Estimated by a model fitted to DFT

* crystalline InGaZnO4, with Ga and Zn ordered in rows, nearest-neighbor pair of a V_Zn vacancy and a tantalum atom occupying a gallium site: ML-HSE06 defect-pair binding energy for Ta_Ga(+2) + v_Zn(-2) → Ta_Ga–v_Zn(0) 1.75 eV
* β-Ga2O3, boron in place of one gallium atom paired with silicon in place of one gallium atom: ML-estimated HSE06 complex binding energy for total charge +2 -0.13 eV